Surrogate-model predictions

According to surrogate r²SCAN+rVV10, a Pb2ZrTiO6(110) [perovskite (100)]/PrBr3(10-11) stack has a separation work of 0.44 J/m2. At the surrogate r²SCAN+rVV10 level, a TiAl(101)/Ti2GaN(0001) stack shows a separation work of 4.2 J/m2. At the surrogate r²SCAN+rVV10 level, a NbRu(110)/CoO(100) stack (remark: this method failed a lab check: work of separation) shows a separation work of 1.89 J/m2. According to surrogate r²SCAN+rVV10, Im-3m K(100) on Pm-3m TiTc(100) has a separation work of 1.08 J/m2. At the surrogate r²SCAN+rVV10 level, a Th(100)/NbTe2(20-1) stack shows a separation work of 1.84 J/m2. At the surrogate r²SCAN+rVV10 level, Ru(0001) bonded to B-terminated W2B(001) (remark: this method has passed no lab check, and failed one on pairs that react) shows an ideal work of separation (W_sep) of 4.98 J/m2. According to surrogate r²SCAN+rVV10, C2/m Nb2Se(100) on P63/mcm Hf5Ge3(10-10) has a separation work of 2.87 J/m2. At the surrogate r²SCAN+rVV10 level, a Gd2Sn2O7(110)/Ca2Ta2O7(110) stack shows a separation work of 3.12 J/m2.